ML estimates (not simulated directly).

Task: estimate the ML-r2SCAN with HSE06 band edges result for C on O's site in Dy2O3 (P-3m1) (in the growth that favours it most) (remark: further charges may be stable).
Answer: formation energy with Fermi level in mid gap 2.79 eV